Output of a DFT surrogate (not first-principles results):

Sc12SiSn3Te8 (No. 70)
functional: ML-r2SCAN+rVV10
shear modulus: 41.9 GPa

amorphous Hf44Lu43Al13 oxide
functional: ML-r2SCAN with HSE06's shift
remark: a learned potential made the glass; this method failed a lab check
estimated Tauc gap: 5.52 eV

Ta2Al3Pt (No. 194)
functional: ML-HSE06
estimated electronic band gap: 0.00 eV

Li3NpV2Se6 (No. 2)
functional: ML-r2SCAN
shear modulus: 30.8 GPa